Surrogate-model predictions for materials that may not exist.

Compound, Symmetry, Case, Theory, Remark, Result
a-ZnO-SiO2-GeO2 (molar ratio 75:19:6), -, -, ML-r2SCAN+rVV10, a learned potential made the glass, formation energy relative to the pure elements -1.9 eV atom⁻¹
HfTi2Ga4Ni, P-1, -, ML-DFT-r2SCAN, -, ΔHf -0.5 eV atom⁻¹
ZnSb2, #14, "Zn diffusion via vacancies, ion charge: 2, path: the easiest", ML-HSE06 on a learned potential's paths, -, migration barrier 1.2 eV
PdAs2 in contact with Ge (110), -, -, ML-DFT-r2SCAN, -, specific interfacial energy 0.8 J/m^2
Ba9Ce2Ti4O21, #139, -, "ML-r2SCAN, without spin-orbit coupling, over all directions", -, effective mass of electrons 20 m_0
a-S49Ge26Sb13Si12, -, -, ML-r2SCAN+D3, a learned potential made the glass, predicted bandgap without tail states 1.7 eV
film of SrSb2O6 (11-20) on Al2TiO5 (010), -, -, ML-r2SCAN+rVV10, this method failed a lab check, interface separation energy 1.5 J/m^2
Sr2Fe(BO3)2, #2, -, ML-r2SCAN+U, without LO-TO splitting, top zone-centre optical mode 1268 cm^-1
amorphous Ge23Ga18Se44Te15, -, -, ML-DFT-r2SCAN, a learned potential made the glass, DC dielectric constant 15
"InGaAs (In fraction 0.5625)/GaAsP (P fraction 0.1875) interface, pseudomorphic on InP(110)", -, -, ML-HSE06 with spin–orbit coupling, this method failed a lab check, conduction band offset ΔEc (positive if lower in the first layer) 0.1 eV
Mn, #213, dilute Bi impurity, ML-DFT-r2SCAN, -, enthalpy of solution from the pure element 0.9 eV
NbAu3, #63, -, "ML-r2SCAN, quasi-harmonic to first order", -, αV/3 at 300 K (r2SCAN) 13 ppm/°C
LaPd2, #194, -, ML-DFT-r2SCAN, -, electrical resistivity at 300 K 47 uOhm cm
GaN channel with a Si0.5Ta0.5O1.93N0.21 dielectric, -, -, ML-r2SCAN with hybrid band edges, a learned potential made the glass; this method failed a lab check, conduction band offset ΔEc (positive if lower in the semiconductor) 1.7 eV
VMo2NiP4, #164, (11-20) facet, ML-r2SCAN+rVV10, -, work function Φ 4.8 eV
R-3m CdCN2(01-12) on P21/m ZrSe3(001), -, -, ML-r2SCAN+rVV10, this method failed a lab check, interface separation energy 0.3 J/m^2
P63/mmc Ti(10-11) on C2/c Cu6Sn5(100), -, -, ML-r2SCAN+rVV10, this method failed a lab check, interface separation energy 3.4 J/m^2
Sr3LaP3, #198, "(502) facet, from the bulk band edges", ML-r2SCAN+rVV10, -, E_vac − E_VBM 3.2 eV
Tl2Sc2USe6, #12, -, ML-r2SCAN+rVV10, -, elastic shear modulus 21 GPa
"GaAs/InGaAs (In fraction 0.3125) interface, pseudomorphic on Ge(110)", -, -, ML-HSE06 with spin–orbit coupling, this method failed a lab check, valence band offset ΔEv (positive if lower in the second layer) -0.2 eV
GaN channel with an In0.9Zr0.1O2 dielectric, -, -, ML-r2SCAN with hybrid band edges, a learned potential made the glass; this method failed a lab check, conduction band offset ΔEc (positive if lower in the semiconductor) -1.2 eV
"β-Al0.75In0.5Ga0.75O3/β-AlGaO3 interface, pseudomorphic on β-Al0.75Ga1.25O3(001)", -, -, an ML model of a dielectric-dependent hybrid with spin–orbit coupling, this method failed a lab check, valence band offset ΔEv (positive if lower in the second layer) 0.3 eV
"Nb2Se3 (10-1)/ThSiO4 (110) Schottky contact, fit 3", -, -, ML-r2SCAN+rVV10 with HSE06 band edges, this method failed a lab check, n-type SBH 2.9 eV
tarbuttite (Zn2(PO4)(OH)), -, -, ML-DFT-r2SCAN, without LO-TO splitting, top zone-centre optical mode 3737 cm^-1